Estimated by a model fitted to DFT

- alpha-Al2O3 (R-3c), Fe on Al's site next to K on Al's site: ML-estimated HSE06 binding energy Eb (Fe_Al⁺ + K_Al⁺ ⇌ (Fe_Al–K_Al)²⁺, positive if bound) 0.68 eV
- quartz (SiO2) (P3221), B_Si-Hf_Si: ML-HSE06 binding energy Eb (neutral pair from neutral constituents, positive if bound) 0.52 eV
- bixbyite In2O3 (Ia-3), K on In's site next to a vacancy of O: estimated HSE06 binding energy Eb (K_In²⁻ + V_O²⁺ ⇌ (K_In–V_O)⁰, positive if bound) 2.24 eV
- MgO (Fm-3m), Te_O-Y_Mg: surrogate HSE06 binding energy Eb (Te_O⁴⁺ + Y_Mg⁺ ⇌ (Te_O–Y_Mg)⁵⁺, positive if bound) -1.31 eV
- beta-SiC, Be_Si-S_C: estimated HSE06 binding energy Eb (Be_Si⁻ + S_C²⁺ ⇌ (Be_Si–S_C)⁺, positive if bound) 2.07 eV
- m-HfO2, Si_Hf-Te_O: ML-predicted HSE06 binding energy Eb (Si_Hf⁰ + Te_O²⁺ ⇌ (Si_Hf–Te_O)²⁺, positive if bound) 2.51 eV
- diamond cubic Si (Fd-3m), Ag_Si-F_i: surrogate HSE06 binding energy Eb (Ag_Si⁰ + F_i⁺ ⇌ (Ag_Si–F_i)⁺, positive if bound) 0.76 eV
- HfSiO4 (I41/amd), Ag on Si's site next to a vacancy of Hf: ML-estimated HSE06 binding energy Eb (neutral pair from neutral constituents, positive if bound) 2.43 eV
- zinc-blende GaAs (F-43m), La_Ga-V_As: ML-estimated HSE06 binding energy Eb (La_Ga⁰ + V_As⁺ ⇌ (La_Ga–V_As)⁺, positive if bound) 1.07 eV
- monoclinic Ga2O3, Se_O-Fe_i: estimated HSE06 binding energy Eb (Se_O²⁺ + Fe_i²⁺ ⇌ (Se_O–Fe_i)⁴⁺, positive if bound) -0.77 eV
- diamond-cubic Ge (Fd-3m), P on Ge's site next to interstitial N: estimated HSE06 binding energy Eb (P_Ge⁺ + N_i⁰ ⇌ (P_Ge–N_i)⁺, positive if bound) 0.42 eV
- CaF2 (Fm-3m), W on Ca's site next to a vacancy of F: ML-HSE06 binding energy Eb (W_Ca⁰ + V_F⁰ ⇌ (W_Ca–V_F)⁰, positive if bound) 1.17 eV
- wurtzite AlN, As_N-Re_Al: ML-estimated HSE06 binding energy Eb (Fermi energy at the conduction band edge, positive if bound) 0.88 eV
- m-ZrO2, P_Zr-Re_Zr: ML-predicted HSE06 binding energy Eb (neutral pair from neutral constituents, positive if bound) 0.57 eV
- wurtzite GaN (P63mc), Sn_Ga-Ti_Ga: ML-estimated HSE06 binding energy Eb (Fermi energy at the valence band edge, positive if bound) -0.42 eV
- β-Si3N4, C_Si-Sc_Si: ML-predicted HSE06 binding energy Eb (C_Si²⁻ + Sc_Si⁻ ⇌ (C_Si–Sc_Si)³⁻, positive if bound) -0.19 eV
- zinc-blende GaP, Be_Ga-Ti_Ga: ML-predicted HSE06 binding energy Eb (neutral pair from neutral constituents, positive if bound) 1.37 eV
- ZrHfO4 (Pc), Ga_Hf-K_i, an ordered alloy: ML-predicted HSE06 binding energy Eb (Ga_Hf⁰ + K_i⁺ ⇌ (Ga_Hf–K_i)⁺, positive if bound) 0.52 eV
- ZnGaInO4 (P2/m), Na_Zn-F_i, an ordered alloy: ML-HSE06 binding energy Eb (neutral pair from neutral constituents, positive if bound) 1.13 eV
- rutile GeO2 (P42/mnm), Na_Ge-Sb_Ge: estimated HSE06 binding energy Eb (Fermi energy at the valence band edge, positive if bound) -0.01 eV
- h-BN (P63/mmc), Lu_B-Li_i: estimated HSE06 binding energy Eb (neutral pair from neutral constituents, positive if bound) 2.12 eV
- wurtzite ZnO (P63mc), As on Zn's site next to interstitial Be: estimated HSE06 binding energy Eb (neutral pair from neutral constituents, positive if bound) 0.24 eV